Mg₂V₂As₃PO₁₄ in P2₁/c, #14
functional: ML-r2SCAN+U
average electron effective mass: 21.1 mₑ